Neural-network predictions for real and hypothetical materials (not first-principles results)

compound; method; remark; ideal work of separation (W_sep) [J m-2]
Lu (0001) (P63/mmc) on top of Ti2N (111) (P42/mnm); ML-r²SCAN+rVV10; this method failed a lab check; 3.31
Mo3Si (100) (Pm-3n) on top of CoSi2 (110) (Fm-3m), coincidence cell 3; ML-r²SCAN+rVV10; this method failed a lab check; 4.10
Fddd TiSi2(010) on C2/m TaTe2(20-1); ML-r²SCAN+rVV10; this method failed a lab check; 0.85
InGaSb2 (100) (P-4m2) [zincblende (110)] on top of AlGaN2 (010) (Pmc21) [wurtzite (10-10)]; ML-r²SCAN+rVV10; this method failed a lab check; 1.15
Cmcm CrB(111) on P4/nmm BaZrN2(001); ML-r²SCAN+rVV10; this method failed a lab check; 1.02
NaCl (100) (Fm-3m) on top of In2O3 (110) (Ia-3); ML-r²SCAN+rVV10; this method failed a lab check; 0.68
Cmcm Fe3Al2Si4(010) on Pm-3n Nb3Au(111); ML-r²SCAN+rVV10; this method failed a lab check; 4.34
Li2CeP2 (0001) (P-3m1) on top of HfZrO4 (110) (P-1) [baddeleyite (110)]; ML-r²SCAN+rVV10; this method failed a lab check; 1.26